Learned estimates of DFT results:

| crystal | space group | system | method | remark | result |
|---|---|---|---|---|---|
| Fe1 La2 O6 Rh1(101) slab | P2₁/c | - | ML-r²SCAN | - | valence band maximum below the vacuum level 3.84 eV |
| Cu6 Ga6 Sc1 | Immm | - | ML-r²SCAN | - | formation energy per atom -0.26 eV atom⁻¹ |
| P1 Rb1 S4 Sr1 | P2₁/m | - | ML-r2SCAN+rVV10 | - | hole effective mass 1.32 m0 |
| B2 Li1 N4 P1 | I4̄2m | neutral V_N center, N-rich | ML-r²SCAN | - | defect formation energy 4.29 eV |
| Ba3 Cu15 O29 Y6 Zr1 | P1̄ | - | ML-HSE | - | estimated VBM–CBM gap 2.85 eV |
| Br2 Cs1 Ge1 I1(001) slab | P4/mmm | from the bulk band edges | ML-HSE | - | valence band maximum below the vacuum level 4.35 eV |
| Cs2 Pt3 S4 | Fmmm | - | ML-r²SCAN | - | r2SCAN electronic dielectric constant 5.80 |
| Ge2 La4 O7 Se3 | I4₁/amd | V_Se center | ML-HSE | further charges may be stable | ε(+/0) − E_v 2.30 eV |
| Fm3̄m lithium sulfide (111)/Fm3̄m vanadium nitride (100) junction | - | - | ML-r2SCAN+rVV10 | this method failed a lab check | interface separation energy 0.63 J/m^2 |
| Li3BN2 | P21/c | Si on B's site | ML-HSE | further charges may be stable | ε(0/-) − E_v 2.79 eV |
| AgIO3 | Pbca | - | ML-r2SCAN+rVV10 | without LO-TO splitting | highest phonon wavenumber at q = 0 (without LO–TO splitting) 775 cm^-1 |
| B2 Dy2 Mo1 Ni1 O9 | Cc | - | ML-r²SCAN | - | r2SCAN electronic dielectric constant 4.59 |
| non-crystalline SiO₂-Sc₂O₃-Al₂O₃-Y₂O₃ (molar ratio 59.2:28.2:7:5.6) | - | - | ML-r²SCAN | a learned potential made the glass | formation energy -3.30 eV atom⁻¹ |
| non-crystalline B₂O₃-Al₂O₃-CaO-SiO₂ (molar ratio 30.8:23.1:29.2:16.9) | - | - | ML-r2SCAN with HSE06's shift | a learned potential made the glass; this method failed a lab check | estimated optical band gap (Tauc) 6.75 eV |
| K4U3O8(AsO4)2 | P21/c | - | ML-r2SCAN+rVV10 | without LO-TO splitting | highest phonon wavenumber at q = 0 (without LO–TO splitting) 961 cm^-1 |
| Pmmn copper monotelluride (001) contact to Fm3̄m calcium fluoride (111), fit 2 | - | - | ML-r2SCAN+rVV10 with HSE06 band edges | this method failed a lab check | n-type Schottky barrier height 4.61 eV |